Properties predicted by machine learning for real and hypothetical materials (not simulated directly):

We ran ML-r2SCAN+U on CsCr(SeS₃)₂ (space group P2₁2₁2₁, No. 19) and found that its hole eff. mass is 6.6 m_e.
We ran ML-r2SCAN+rVV10 on Ba₂SiP₄ (space group I-42d, No. 122) (at 300 K) and found that its lattice thermal conductivity without isotope scattering is 2.03 W/mK.
When Ge–Sb–Te glass (19 at.% Ge, 10 at.% Sb and 71 at.% Te) is calculated with ML-HSE06 hybrid DFT (remark: a learned potential made the glass), the estimated electronic gap not counting tail states is 1.20 eV.
We ran ML-r2SCAN+rVV10 with HSE06 band edges on the HfS₂(0001) (P-3m1)/MgSe₂(100) (Pa-3) interface and found that its barrier height for holes going from HfS₂ to MgSe₂ is -0.83 eV.